Estimates for ideal, clean interfaces

Task: estimate the surrogate r²SCAN+rVV10 result for Fm-3m NaBr(100) on Immm Na2PtO2(010).
Answer: work of separation 0.6 J/m²

Task: estimate the surrogate r²SCAN+rVV10 result for R-3m Y2C(0001) on Pnma SrIn2O4(101) (remark: this method failed a lab check: work of separation).
Answer: work of separation 2.9 J/m²

Q: What does surrogate r²SCAN+rVV10 give for P63/mmc Ti2AlN(0001) on I4/mcm Ir3Si(001)?
A: The work of separation is 6.9 J/m².

Task: estimate the surrogate r²SCAN+rVV10 result for the orthorhombic V6Si5(011)/cubic LaRh2(110) interface.
Answer: work of separation 3.7 J/m²

Q: What does surrogate r²SCAN+rVV10 give for P-3m1 Ba5Ta4O15(0001) on R-3m Ba3P2O8(0001)?
A: The work of separation is 1.4 J/m².

Q: What does surrogate r²SCAN+rVV10 give for the monoclinic BiSe2(100)/hexagonal SrAs(10-10) interface?
A: The work of separation is 1.2 J/m².

Q: What does surrogate r²SCAN+rVV10 give for Cmcm ScGe(010) on P-6m2 WN(10-10)?
A: The work of separation is 2.3 J/m².

Task: estimate the surrogate r²SCAN+rVV10 result for CoAl(110) on ZrO2(101) (tetragonal zirconia structure) (remark: this method failed a lab check: a work of adhesion's change between two substrates).
Answer: work of separation 1.3 J/m²

Task: estimate the surrogate r²SCAN+rVV10 result for the trigonal IrGe4(10-10)/α-Ti3AlC2(0001) interface.
Answer: work of separation 4 J/m²

Task: estimate the surrogate r²SCAN+rVV10 result for the antifluorite Rh2P(110)/defect chalcopyrite ZnIn2Se4(001) interface (remark: this method failed a lab check: work of separation).
Answer: work of separation 1.5 J/m²

Q: What does surrogate r²SCAN+rVV10 give for the trigonal ZrS2(0001)/rhombohedral Sb2Te2Se(0001) interface?
A: The work of separation is 0.3 J/m².

Q: What does surrogate r²SCAN+rVV10 give for the cubic Laves phase NdPt2(110)/β-K2SO4(001) interface (remark: this method failed a lab check: work of separation)?
A: The work of separation is 0.9 J/m².

Task: estimate the surrogate r²SCAN+rVV10 result for Ni(001) on V-ended V3Si(111) (A15 structure) (remark: this method has passed no lab check, and failed one on pairs that react).
Answer: work of separation 4.8 J/m²

Q: What does surrogate r²SCAN+rVV10 give for the rhombohedral NaNO3(0001)/cubic Rb2Se(111) interface?
A: The work of separation is 0.3 J/m².

Q: What does surrogate r²SCAN+rVV10 give for Pm-3m VIr3(100) on Pm-3m ZrRu(111)?
A: The work of separation is 5.4 J/m².

Task: estimate the surrogate r²SCAN+rVV10 result for Ba(110) on Y2Si2O7(111) (thortveitite structure) (remark: this method failed a lab check: a work of adhesion's change between two substrates).
Answer: work of separation 0.9 J/m²

Q: What does surrogate r²SCAN+rVV10 give for Ag(001) on LaOBr(001) (matlockite structure) (remark: this method failed a lab check: a work of adhesion's change between two substrates)?
A: The work of separation is 0.4 J/m².

Q: What does surrogate r²SCAN+rVV10 give for P21/c Pt5Se4(001) on P-6m2 WC(10-10)?
A: The work of separation is 1.7 J/m².

Task: estimate the surrogate r²SCAN+rVV10 result for the tetragonal FePt(001)/D022 NbGa3(001) interface.
Answer: work of separation 5.1 J/m²

Q: What does surrogate r²SCAN+rVV10 give for the Ruddlesden-Popper Ca3Ti2O7(100)/trigonal CaSb2O6(10-12) interface?
A: The work of separation is 1.3 J/m².

Q: What does surrogate r²SCAN+rVV10 give for the hexagonal BaAg5(11-21)/tetragonal NbPd3(112) interface?
A: The work of separation is 2.5 J/m².

Q: What does surrogate r²SCAN+rVV10 give for the cubic NiMnSb(110)/cubic BAs(110) interface (remark: this method failed a lab check: work of separation)?
A: The work of separation is 1.6 J/m².

Task: estimate the surrogate r²SCAN+rVV10 result for Cmcm LaRh(010) on I4/mcm Ta2B(001).
Answer: work of separation 3.1 J/m²

Task: estimate the surrogate r²SCAN+rVV10 result for R-3c GaF3(10-14) on Cmcm Al2TiO5(010).
Answer: work of separation 1.5 J/m²

Q: What does surrogate r²SCAN+rVV10 give for the Pu2C3-type Y2C3(100)/B2 ErMg(100) interface?
A: The work of separation is 2.7 J/m².

Q: What does surrogate r²SCAN+rVV10 give for Cmcm VB(010) on I4/mmm Ca4Bi2O(001) (remark: this method failed a lab check: work of separation)?
A: The work of separation is 1.5 J/m².

Q: What does surrogate r²SCAN+rVV10 give for Ba(110) on MgO(110) (rock salt structure) (remark: this method failed a lab check: a work of adhesion's change between two substrates)?
A: The work of separation is 1.4 J/m².

Task: estimate the surrogate r²SCAN+rVV10 result for the tetragonal PdHg(101)/monoclinic As2Te3(001) interface (remark: this method failed a lab check: work of separation).
Answer: work of separation 0.9 J/m²

Q: What does surrogate r²SCAN+rVV10 give for the cubic HfW2(110)/cubic V3Ge(110) interface?
A: The work of separation is 5.9 J/m².

Task: estimate the surrogate r²SCAN+rVV10 result for Au(001) on Ni2Si(100) (Co2Si structure) (remark: this method has passed no lab check, and failed one on pairs that react).
Answer: work of separation 2.7 J/m²

Q: What does surrogate r²SCAN+rVV10 give for Pm-3m MgAu(110) on P63/mmc Mg(0001)?
A: The work of separation is 1.6 J/m².

Q: What does surrogate r²SCAN+rVV10 give for the tetragonal Ta5Si3(110)/trigonal GaPO4(10-12) interface (remark: this method failed a lab check: work of separation)?
A: The work of separation is 2.6 J/m².